Properties predicted by machine learning for materials that may not exist (not first-principles results).

ML-r2SCAN+rVV10 with HSE06 band edges predicts that the AlF₃(101̄4)/zinc-blende BN(110) interface has a band offset VBM(AlF₃) − VBM(BN) of -4.9 eV.

ML-r2SCAN+rVV10 with HSE06 band edges predicts that a V_{S} center in Ag₃PS₃ in R3c (in the growth that favours it most) (remark: further charges may be stable) has an energy of defect formation with the Fermi level at the gap centre of 1.1 eV.

ML-r2SCAN gives K₄PtO₄ in C2/m a shear modulus of elasticity of 16 GPa.

ML-r2SCAN and r2SCAN+rVV10 gives K12V3W3Se5S17 in P3221 a high-frequency dielectric constant of 4.3.

ML-r2SCAN+U predicts that the (100) facet of Fe₃O₇ in C2/c (from the bulk band edges) has an ionisation energy of 7.1 eV.

ML-r2SCAN predicts that YIr₃B₄ in P6₃/m has a plasma frequency of 1.9 eV.

ML-r2SCAN+U+rVV10 predicts that Ni₆As₂S₉O₃₅ in R3̄ has a bulk modulus K of 66 GPa.

ML-r2SCAN predicts that Ti₄CoRh₃ in P4/mmm has a ΔHf of -0.7 eV/atom.

ML-r2SCAN+rVV10 with HSE06 band edges predicts that the SiSe₂(110)/MgPdF₆(011̄2) interface has a band offset VBM(SiSe₂) − VBM(MgPdF₆) of 3.3 eV.

ML-r2SCAN+rVV10 gives Ce₂Bi₁₁Sb₆Te₃ in I4̄c2 an estimated Eg of 0.0 eV.

ML-HSE06 with spin–orbit coupling predicts that Al0.0625Ga0.9375N/In0.1875Al0.8125N on Al0.3125Ga0.6875N(0001) (remark: this method failed a lab check) has a band offset CBM(In₀.₁₈₇₅Al₀.₈₁₂₅N) − CBM(Al₀.₀₆₂₅Ga₀.₉₃₇₅N) of 0.2 eV.

ML-r2SCAN+rVV10 with HSE06 band edges predicts that Co₂B(110) on top of PrCuS₂(001) (remark: this method failed a lab check; 4f levels left out) has an electron barrier height of 0.9 eV.